Calculated results with some random noise added

approximate r2SCAN run on HfO2, Al interstitial with charge +1, polar orthorhombic finished: hopping barrier for long-range diffusion (along [0 0 1]) = 2.4 eV